# Approximate values from a learned model for materials that may not exist (not calculations)

We ran ML-HSE06 + spin-orbit coupling on the Ga₀.₅Al₀.₅As/GaSb interface, coherently strained to (001)-oriented InP (remark: this method failed a lab check) and found that its hole barrier from the first layer into the second is -0.97 eV.
When the In₀.₁₂₅Ga₀.₈₇₅As₀.₀₆₂₅P₀.₉₃₇₅/In₀.₈₇₅Ga₀.₁₂₅As₀.₆₂₅P₀.₃₇₅ interface, coherently strained to (001)-oriented GaAs is calculated with ML-HSE06 + spin-orbit coupling (remark: this method failed a lab check), the hole barrier from the first layer into the second is -0.40 eV.
When In0.5Ga0.5P/In0.125Ga0.875As0.8125Sb0.1875 on GaAs(110) is calculated with ML-HSE06 + spin-orbit coupling (remark: this method failed a lab check), the hole barrier from the first layer into the second is -0.84 eV.
When the Mg₀.₈₁₂₅Zn₀.₁₈₇₅Se/GaSb interface, coherently strained to (001)-oriented GaSb is calculated with ML-HSE06 + spin-orbit coupling (remark: this method failed a lab check), the hole barrier from the first layer into the second is -2.08 eV.
When the Ga₀.₆₂₅In₀.₃₇₅As/Hg₀.₂₅Zn₀.₇₅S₀.₅Se₀.₅ interface, coherently strained to (001)-oriented In₀.₁₂₅Ga₀.₈₇₅As is calculated with ML-HSE06 + spin-orbit coupling (remark: this method failed a lab check), the hole barrier from the first layer into the second is 0.93 eV.
When the Si₀.₄₆₈₇₅Ge₀.₅Sn₀.₀₃₁₂₅/Ge₀.₃₁₂₅Si₀.₆₈₇₅ interface, coherently strained to (001)-oriented Si₀.₇₁₈₇₅Ge₀.₂₈₁₂₅ is calculated with ML-HSE06 + spin-orbit coupling (remark: this method failed a lab check), the hole barrier from the first layer into the second is 0.31 eV.
We ran ML-HSE06 + spin-orbit coupling on the GaP₀.₃₇₅As₀.₆₂₅/AlP interface, coherently strained to (001)-oriented In₀.₄₃₇₅Ga₀.₅₆₂₅P (remark: this method failed a lab check) and found that its hole barrier from the first layer into the second is 0.81 eV.
When Hg0.375Mg0.625Se0.0625Te0.9375/Zn0.3125Cd0.6875Se0.125Te0.875 on InSb(110) is calculated with ML-HSE06 + spin-orbit coupling (remark: this method failed a lab check), the hole barrier from the first layer into the second is -0.23 eV.
When the GaSb₀.₆₂₅P₀.₃₇₅/Ga₀.₆₈₇₅Al₀.₃₁₂₅Sb interface, coherently strained to (001)-oriented InP is calculated with ML-HSE06 + spin-orbit coupling (remark: this method failed a lab check), the hole barrier from the first layer into the second is -0.30 eV.
We ran ML-HSE06 + spin-orbit coupling on the Cd₀.₈₇₅Zn₀.₁₂₅S/In₀.₃₁₂₅Ga₀.₆₈₇₅As₀.₃₁₂₅Sb₀.₆₈₇₅ interface, coherently strained to (001)-oriented Cd₀.₅₆₂₅Mg₀.₄₃₇₅S (remark: this method failed a lab check) and found that its hole barrier from the first layer into the second is -2.13 eV.
When AlAs0.9375P0.0625/Al0.1875Ga0.8125As on AlAs0.4375P0.5625(001) is calculated with ML-HSE06 + spin-orbit coupling (remark: this method failed a lab check), the hole barrier from the first layer into the second is -0.53 eV.
When the InP₀.₆₂₅As₀.₃₇₅/Ga₀.₁₂₅In₀.₈₇₅As interface, coherently strained to (001)-oriented GaAs is calculated with ML-HSE06 + spin-orbit coupling (remark: this method failed a lab check), the hole barrier from the first layer into the second is -0.32 eV.
When the Ge₀.₃₇₅Si₀.₆₂₅/Sn₀.₀₆₂₅Si₀.₉₃₇₅ interface, coherently strained to (001)-oriented Si₀.₂₅Ge₀.₇₅ is calculated with ML-HSE06 + spin-orbit coupling (remark: this method failed a lab check), the hole barrier from the first layer into the second is 0.11 eV.
We ran ML-HSE06 + spin-orbit coupling on ZnS/Al0.1875Ga0.8125As on InP(001) (remark: this method failed a lab check) and found that its hole barrier from the first layer into the second is -1.15 eV.
We ran ML-HSE06 + spin-orbit coupling on Si0.25Ge0.65625Sn0.09375/Si0.46875Ge0.53125 on Ge(001) (remark: this method failed a lab check) and found that its hole barrier from the first layer into the second is 0.23 eV.
When the GaSb₀.₄₃₇₅As₀.₅₆₂₅/In₀.₁₂₅Al₀.₇₅Ga₀.₁₂₅P interface, coherently strained to (001)-oriented GaAs₀.₆₂₅P₀.₃₇₅ is calculated with ML-HSE06 + spin-orbit coupling (remark: this method failed a lab check), the hole barrier from the first layer into the second is 1.58 eV.